{"formula": "Na2Rb4KO", "sg": "Amm2, orthorhombic", "case": "(111) surface plane", "xc": "ML-r2SCAN", "work function [eV]": 2.08}